ML-r2SCAN predicts that KAgTa<sub>2</sub>Si<sub>4</sub>O<sub>14</sub> (P2<sub>1</sub>) has an estimated bandgap energy of 3.97 eV.
ML-r2SCAN gives La3ThMg8Si4Ge4 (I4mm) an estimated bandgap energy of 0.00 eV.
ML-r2SCAN+rVV10 predicts that BaSrMg<sub>2</sub>Zn<sub>2</sub>P<sub>4</sub> (P2<sub>1</sub>/m) has an estimated bandgap energy of 0.99 eV.
ML-r2SCAN predicts that Na<sub>5</sub>CoO<sub>2</sub>Se (P4/mmm) has an estimated bandgap energy of 1.11 eV.